Machine-learning estimates for real and hypothetical materials:

With ML-DFT (r2SCAN), we obtain for Mg2ZrB2O4F6 (space group Cc) an average electron effective mass of 11.5 mₑ.

With ML-r2SCAN+rVV10, we obtain for BaHg3ZnTe5 (space group P212121) an average electron effective mass of 0.140 mₑ.

With ML-DFT (r2SCAN), we obtain for LaPN2 (space group C2/c) an average electron effective mass of 0.69 mₑ.

With ML-r2SCAN+rVV10, we obtain for Cs3Au3In2 (space group R-3m) an average electron effective mass of 0.48 mₑ.

With ML-DFT (r2SCAN), we obtain for La6In2Se9S3 (space group P63/mcm) an average electron effective mass of 0.86 mₑ.

Calculations on Fr3Cd2Cl7 (space group I4/mmm) with ML-r2SCAN+rVV10 yield an average electron effective mass of 0.42 mₑ.

Calculations on K4Cu3FeO8 (space group R-3m) with ML-r2SCAN+U yield an average electron effective mass of 1.77 mₑ.

Calculations on CsTlSc2S4 (space group P-6m2) with ML-DFT (r2SCAN) yield an average electron effective mass of 0.91 mₑ.

With ML-r2SCAN+rVV10, we obtain for LiBa4GaSb4 (space group P31m) an average electron effective mass of 0.37 mₑ.

With ML-DFT (r2SCAN), we obtain for K6Rb9V5S5O15 (space group P-4) an average electron effective mass of 11.0 mₑ.

Calculations on LaPaN2Te (space group Cm) with ML-DFT (r2SCAN) yield an average electron effective mass of 2.9 mₑ.

Calculations on Ta6PCl17 (space group C2) with ML-r2SCAN+U+rVV10 yield an average electron effective mass of 10.4 mₑ.

Calculations on Ca2CuO2Br2 (space group I4/mmm) with ML-DFT (r2SCAN) yield an average electron effective mass of 1.10 mₑ.

Calculations on Rb2SiTe3Se2S (space group P-1) with ML-r2SCAN+rVV10 yield an average electron effective mass of 0.83 mₑ.

Calculations on CsK3Tl2Bi2Br12 (space group R3m) with ML-r2SCAN+rVV10 yield an average electron effective mass of 0.63 mₑ.

With ML-DFT (r2SCAN), we obtain for KMgRhF6 (space group Imma) an average electron effective mass of 2.9 mₑ.

With ML-DFT (r2SCAN), we obtain for SrGdMgNbO6 (space group I-4) an average electron effective mass of 3.0 mₑ.

Calculations on Na2MgSbBr (space group P4/nmm) with ML-DFT (r2SCAN) yield an average electron effective mass of 0.28 mₑ.

Calculations on Ge2SeS2 (space group Cc) with ML-r2SCAN+rVV10 yield an average electron effective mass of 1.16 mₑ.

Calculations on H14N15O4 (space group P1) with ML-r2SCAN+rVV10 yield an average electron effective mass of 21.6 mₑ.

Calculations on Ba2Al3O6F (space group P-1) with ML-DFT (r2SCAN) yield an average electron effective mass of 0.45 mₑ.

Calculations on CeSc3(BO3)4 (cerium scandium borate) (space group R32) with ML-r2SCAN+U yield an average electron effective mass of 38 mₑ.

Calculations on YBrClF (space group R3m) with ML-r2SCAN+rVV10 yield an average electron effective mass of 1.61 mₑ.

With ML-r2SCAN+rVV10, we obtain for InI2Br (space group P1) an average electron effective mass of 0.91 mₑ.